Estimates for ideal, clean interfaces

We ran estimated r2SCAN+rVV10 on CaO (100) covered by YPt$_3$ (110) (remark: this method failed a lab check: work of separation) and found that its ideal work of separation is 1.43 J/m^2.
We ran estimated r2SCAN+rVV10 on AuSn (0001) covered by cubic TaN (100) and found that its ideal work of separation is 1.71 J/m^2.
We ran estimated r2SCAN+rVV10 on I4/mmm NbGa3(001) on Pnma Cd2GeAs4(001) (remark: this method failed a lab check: work of separation) and found that its ideal work of separation is 1.5 J/m^2.
We ran estimated r2SCAN+rVV10 on Bi$_2$GeO$_5$ (110) covered by BaSrTi$_2$O$_6$ (100) [perovskite (110)] and found that its ideal work of separation is 1.12 J/m^2.
We ran estimated r2SCAN+rVV10 on the Ta$_2$C (01$\bar{1}$1)–Zr (0001) interface (remark: this method has passed no lab check, and failed one on pairs that react) and found that its ideal work of separation is 4.16 J/m^2.
We ran estimated r2SCAN+rVV10 on I4/mmm WSi2(001) on I-42d AgInTe2(110) (remark: this method failed a lab check: work of separation) and found that its ideal work of separation is 1.19 J/m^2.
We ran estimated r2SCAN+rVV10 on P21/c XeF4(10-2) on Amm2 KNbO3(010) and found that its ideal work of separation is 1.55 J/m^2.
We ran estimated r2SCAN+rVV10 on I4/mmm In(101) on Pm-3m TmAu(100) and found that its ideal work of separation is 2.24 J/m^2.
We ran estimated r2SCAN+rVV10 on K$_2$S (110) covered by ZrB$_2$ (10$\bar{1}$1) (remark: this method failed a lab check: work of separation) and found that its ideal work of separation is 0.89 J/m^2.
We ran estimated r2SCAN+rVV10 on ZrC (100) covered by ZrB$_2$ (10$\bar{1}$1) and found that its ideal work of separation is 2.69 J/m^2.
When SrRuO$_3$ (010) covered by HoMg (100) is calculated with estimated r2SCAN+rVV10, the ideal work of separation is 5.78 J/m^2.
We ran estimated r2SCAN+rVV10 on HoRh (111) covered by TaMoN (001) and found that its ideal work of separation is 2.25 J/m^2.
When NaI (110) covered by NiAs (10$\bar{1}$0) is calculated with estimated r2SCAN+rVV10 (remark: this method failed a lab check: work of separation), the ideal work of separation is 0.27 J/m^2.
When trigonal MgBe₂N₂(101̄1) on a cubic Tl₂PtCl₆(111) substrate is calculated with estimated r2SCAN+rVV10, the ideal work of separation is 0.67 J/m^2.
We ran estimated r2SCAN+rVV10 on CuZn(110) on Ta-ended TaB2(0001) (aluminium diboride structure) (remark: this method has passed no lab check, and failed one on pairs that react) and found that its ideal work of separation is 3.99 J/m^2.
When CaF$_2$ (110) covered by HfB$_{12}$ (110) is calculated with estimated r2SCAN+rVV10 (remark: this method failed a lab check: work of separation), the ideal work of separation is 1.37 J/m^2.
When MgTe (11$\bar{2}$0) covered by Fe$_4$N (100) is calculated with estimated r2SCAN+rVV10 (remark: this method failed a lab check: work of separation), the ideal work of separation is 1.33 J/m^2.
When FeCo (110) covered by CuAl (11$\bar{2}$) is calculated with estimated r2SCAN+rVV10, the ideal work of separation is 3.44 J/m^2.
When SrSnO$_3$ (001) covered by CaZrO$_3$ (010) is calculated with estimated r2SCAN+rVV10, the ideal work of separation is 1.29 J/m^2.
When MoP (0001) covered by Fe (110) is calculated with estimated r2SCAN+rVV10, the ideal work of separation is 5.15 J/m^2.
We ran estimated r2SCAN+rVV10 on Ta$_2$GaC (0001) covered by Ir$_3$Si (110) and found that its ideal work of separation is 6.85 J/m^2.
We ran estimated r2SCAN+rVV10 on the SnO (001)–Be (0001) interface (remark: this method failed a lab check: a work of adhesion's change between two substrates) and found that its ideal work of separation is 0.53 J/m^2.
When R-3m B13C2(0001) on R-3 ZnSnF6(01-12) is calculated with estimated r2SCAN+rVV10 (remark: this method failed a lab check: work of separation), the ideal work of separation is 1.11 J/m^2.
When Mg$_3$Sb$_2$ (10$\bar{1}$1) covered by PbO (100) is calculated with estimated r2SCAN+rVV10, the ideal work of separation is 0.4 J/m^2.
When Fm-3m DyH2(110) on R-3m KDyS2(10-14) is calculated with estimated r2SCAN+rVV10 (remark: this method failed a lab check: work of separation), the ideal work of separation is 0.9 J/m^2.
When Ba$_3$SiO$_5$ (110) covered by TiAl$_3$ (001) is calculated with estimated r2SCAN+rVV10 (remark: this method failed a lab check: work of separation), the ideal work of separation is 1.68 J/m^2.
We ran estimated r2SCAN+rVV10 on the MgWO$_4$ (010)–CuPd (110) interface (remark: this method failed a lab check: a work of adhesion's change between two substrates) and found that its ideal work of separation is 0.8 J/m^2.
When HoTe (100) covered by Al (100) is calculated with estimated r2SCAN+rVV10, the ideal work of separation is 1.2 J/m^2.
We ran estimated r2SCAN+rVV10 on monoclinic ZrO$_2$ (11$\bar{1}$) covered by MoGe$_2$ (001) (remark: this method failed a lab check: work of separation) and found that its ideal work of separation is 1.55 J/m^2.
We ran estimated r2SCAN+rVV10 on Tl(0001) on Ni2Si(100) (Co2Si structure) (remark: this method has passed no lab check, and failed one on pairs that react) and found that its ideal work of separation is 1.73 J/m^2.
When R-3m RbTbS2(0001) on Fm-3m NaBr(110) is calculated with estimated r2SCAN+rVV10, the ideal work of separation is 0.19 J/m^2.
We ran estimated r2SCAN+rVV10 on TiGe$_2$ (001) covered by Li (110) and found that its ideal work of separation is 1.68 J/m^2.